Learned estimates of DFT results for possibly hypothetical materials

Ca(111)/MgB-terminated aluminium diboride-type MgB2(10−14) interface; ML-r2SCAN+rVV10 (remark: this method failed a lab check); work of interfacial separation per unit area 1.7 J/m^2
Be(0001)/FeB-type TiSi(001) interface; ML-r2SCAN+rVV10 (remark: this method failed a lab check); work of interfacial separation per unit area 2.7 J/m^2
Co(0001)/FeB-type TiB(101) interface; ML-r2SCAN+rVV10 (remark: this method failed a lab check); work of interfacial separation per unit area 4.2 J/m^2
Ni(001)/Ta-terminated ε-Fe2N-type Ta2N(0001) interface; ML-r2SCAN+rVV10 (remark: this method failed a lab check); work of interfacial separation per unit area 5.9 J/m^2
Ru(0001)/calcium hexaboride-type LaB6(111) interface; ML-r2SCAN+rVV10 (remark: this method failed a lab check); work of interfacial separation per unit area 3.1 J/m^2
Mg(0001) on Ga2O3(100) (β-gallia structure); ML-r2SCAN+rVV10 (remark: this method failed a lab check); work of interfacial separation per unit area 0.9 J/m^2
CuZn(110)/ThH2-type Pt2Si(101) interface; ML-r2SCAN+rVV10 (remark: this method failed a lab check); work of interfacial separation per unit area 2.7 J/m^2
Be(0001)/SiO2(110) (rutile type) interface; ML-r2SCAN+rVV10 (remark: this method failed a lab check); work of interfacial separation per unit area 0.8 J/m^2